ML-r2SCAN predicts that triclinic Ra2CaO3 [P-1] has a highest longitudinal phonon frequency at gamma of 517 cm-1.

ML-r²SCAN+U gives orthorhombic CdCo(AsO4)(OBr) [Pnma] a highest longitudinal phonon frequency at gamma of 934 cm-1.

ML-r2SCAN predicts that trigonal Ca3Ti3Si3Se10S5 [P3m1] has a highest longitudinal phonon frequency at gamma of 599 cm-1.

ML-r²SCAN+U gives triclinic BaFe(MoO4)2 [P-1] a highest longitudinal phonon frequency at gamma of 929 cm-1.

ML-r2SCAN predicts that rhombohedral lanthanum sulfate [R-3] has a highest longitudinal phonon frequency at gamma of 1267 cm-1.

ML-r²SCAN+rVV10 predicts that InGeAsS [P3m1] has a highest longitudinal phonon frequency at gamma of 315 cm-1.

ML-r²SCAN+rVV10 gives trigonal RaCa2Se3 [P-3m1] a highest longitudinal phonon frequency at gamma of 248 cm-1.

ML-r2SCAN gives monoclinic Ba2CaO3 [C2/c] a highest longitudinal phonon frequency at gamma of 539 cm-1.

ML-r²SCAN+rVV10 predicts that trigonal SrCa2S3 [P-3m1] has a highest longitudinal phonon frequency at gamma of 339 cm-1.

ML-r2SCAN predicts that Lu2SiSO4 [P-3m1] has a highest longitudinal phonon frequency at gamma of 1009 cm-1.

ML-r²SCAN+U gives orthorhombic Ce2GeO4Te [Pbcm] a highest longitudinal phonon frequency at gamma of 748 cm-1.

ML-r²SCAN+rVV10 predicts that orthorhombic Sr3TaS5 [Pnma] has a highest longitudinal phonon frequency at gamma of 413 cm-1.

ML-r²SCAN+U predicts that orthorhombic Cs2MnSr2O6I2 [Cmm2] has a highest longitudinal phonon frequency at gamma of 871 cm-1.

ML-r2SCAN predicts that orthorhombic Ba4MgSi2N6 [Fddd] has a highest longitudinal phonon frequency at gamma of 901 cm-1.

ML-r2SCAN predicts that monoclinic Sc(N3)2 [C2] has a highest longitudinal phonon frequency at gamma of 2269 cm-1.

ML-r2SCAN gives trigonal ScSiBO5 [P3_1] a highest longitudinal phonon frequency at gamma of 1229 cm-1.